Machine-learning estimates for materials that may not exist (not first-principles results):

rhombohedral Ga$_{2}$CaAs$_{2}$ [R$\bar{3}$m], $\mathrm{C_{As}}$ center, under the most favorable growth conditions for the defect / ML-r²SCAN with HSE06 band edges (remark: further charges may be stable) / formation energy (E$_{F}$ = E$_{g}$/2) 1.14 eV
Nb2Co2Au [P4/mbm] / ML-r2SCAN meta-GGA / predicted energy band gap 0.00 eV
interface of β-Al$_{0.75}$In$_{0.25}$GaO$_{3}$ with β-AlGaO$_{3}$, strained to β-Al$_{1.25}$In$_{0.5}$Ga$_{0.25}$O$_{3}$ ($\bar{2}$01) / an ML model of a dielectric-dependent hybrid + spin-orbit coupling (remark: this method failed a lab check) / CBO (β-AlGaO$_{3}$ relative to β-Al$_{0.75}$In$_{0.25}$GaO$_{3}$) 0.26 eV
interface of Hg$_{0.25}$Cd$_{0.6875}$Mg$_{0.0625}$Te with GaP, strained to In$_{0.75}$Al$_{0.25}$P (110) / ML-HSE06 + spin-orbit coupling (remark: this method failed a lab check) / CBO (GaP relative to Hg$_{0.25}$Cd$_{0.6875}$Mg$_{0.0625}$Te) 0.28 eV
cubic iridium (Ir) [Fm$\bar{3}$m], molybdenum dissolved at low concentration / ML-r2SCAN meta-GGA / solution enthalpy referenced to the pure solute element -1.18 eV
KYLu2Cl6 [R-3] / ML-r²SCAN+rVV10 / effective mass of holes 3.16 m0
tetragonal AgPdTaTi [P4mm] / ML-r2SCAN meta-GGA / ω$_{p}$ 4.00 eV
monoclinic VCoY$_{2}$N$_{4}$ [C2], (11$\bar{2}$)-oriented surface / ML-r2SCAN meta-GGA / E$_{vac}$ − E$_{VBM}$ 3.39 eV
triclinic Au$_{4}$Pd$_{7}$Mg [P$\bar{1}$], (110)-oriented surface / ML-r2SCAN meta-GGA / ΔE_CO* (r2SCAN) -1.83 eV
orthorhombic TiGaN$_{2}$ [Pnma], (118)-oriented surface / ML-DFT (PBEsol) / E$_{surf}$ 1.30 J m⁻²
monolayer WSSe (Se side down) on Ca2N / ML-r²SCAN+rVV10 with HSE06 band edges (remark: this method failed a lab check) / Φ$_{Bn}$ 0.48 eV
a-La$_{16.8}$Ta$_{11.6}$Hf$_{5.8}$O$_{65.8}$ / ML-r²SCAN+rVV10 (remark: a learned potential made the glass) / energy of formation ΔE$_{f}$ -3.55 eV atom⁻¹
monoclinic Mn$_{2}$LiTe$_{3}$As [P2$_{1}$] / ML-HSE06 hybrid DFT / predicted energy band gap 0.24 eV
NiPd5B [P4/mmm] / ML-r2SCAN meta-GGA / ω$_{p}$ 4.56 eV
amorphous Si75B22Y3 oxynitride with 49% N / ML-r2SCAN meta-GGA (remark: a learned potential made the glass) / total dielectric constant (electronic + ionic) 6.01
interface of InAs$_{0.375}$P$_{0.625}$ with In$_{0.0625}$Al$_{0.5625}$Ga$_{0.375}$As$_{0.4375}$Sb$_{0.5625}$, strained to Al$_{0.4375}$Ga$_{0.5625}$Sb (001) / ML-HSE06 + spin-orbit coupling (remark: this method failed a lab check) / VBO (InAs$_{0.375}$P$_{0.625}$ relative to In$_{0.0625}$Al$_{0.5625}$Ga$_{0.375}$As$_{0.4375}$Sb$_{0.5625}$) -0.35 eV
trigonal carborundum (SiC) [P$\bar{3}$m1], (10$\bar{1}$1)-oriented surface / ML-r2SCAN meta-GGA / E$_{vac}$ − E$_{VBM}$ 5.18 eV
PdMo6Te6 [C2], Mo and Pd on each other's sites, charge: 0 / ML-r2SCAN meta-GGA / antisite pair formation energy (nearby sites) 2.17 eV
Ta on InP(110) / ML-r2SCAN meta-GGA / γ$_{int}$ -0.43 J m⁻²
ZrS$_{3}$ monolayer/Nb(100) / ML-r²SCAN+rVV10 / work of adhesion W$_{adh}$ for rigid separation 6.47 J m⁻²
orthorhombic ordered Sr$_{0.5}$Ca$_{0.5}$Ge [Pmc2$_{1}$], (112)-oriented surface / ML-r2SCAN meta-GGA / work function φ 3.14 eV
monolayer ZrNCl on Pt3Sn(111) / ML-r²SCAN+rVV10 with HSE06 band edges (remark: this method failed a lab check) / Φ$_{Bn}$ 0.40 eV
monoclinic Zn$_{3}$BaO$_{6}$ [C2/m], calculated at 300 K / ML-r²SCAN+U / lattice thermal conductivity without isotope scattering 4.1 W/(m K)
orthorhombic Ir$_{3}$SrSi$_{2}$ [Imma] / ML-r2SCAN meta-GGA / ω$_{p}$ 4.42 eV
LiLaSe4 [P4/nbm] / ML-r²SCAN+rVV10 / average lattice thermal conductivity κ$_{L}$ at 300 K without isotope scattering (Boltzmann transport equation, r2SCAN) 2.10 W/(m K)
Hf3TiO8 [P-1], V on Hf's site / ML-r²SCAN with HSE06 band edges (remark: further charges may be stable) / (+/0) defect level above the top of the valence band 2.17 eV
amorphous gallium-germanium-arsenic-selenium-sulfur (7 at.% Ga, 5 at.% Ge, 16 at.% As, 67 at.% Se and 5 at.% S) / ML-r²SCAN+D3 (remark: a learned potential made the glass) / per-atom formation energy -0.11 eV atom⁻¹
La2ScFeNi2Ge9 [Amm2] / ML-r2SCAN meta-GGA / G 55 GPa
interface of In$_{0.5625}$Al$_{0.3125}$Ga$_{0.125}$As with In$_{0.9375}$Ga$_{0.0625}$As$_{0.25}$P$_{0.75}$, strained to Al$_{0.625}$Ga$_{0.375}$Sb (001) / ML-HSE06 + spin-orbit coupling (remark: this method failed a lab check) / VBO (In$_{0.5625}$Al$_{0.3125}$Ga$_{0.125}$As relative to In$_{0.9375}$Ga$_{0.0625}$As$_{0.25}$P$_{0.75}$) 0.11 eV
orthorhombic Rh$_{5}$Hf$_{3}$ [Pbam] / ML-r2SCAN meta-GGA / ω$_{p}$ 2.89 eV
a-Hf$_{19.9}$Si$_{11.1}$Al$_{2.7}$O$_{66.2}$ / ML-r²SCAN+rVV10 (remark: a learned potential made the glass) / elastic modulus (E) 113 GPa
elemental bismuth-II, tantalum dissolved at low concentration / ML-r²SCAN+rVV10 / solution enthalpy referenced to the pure solute element 2.56 eV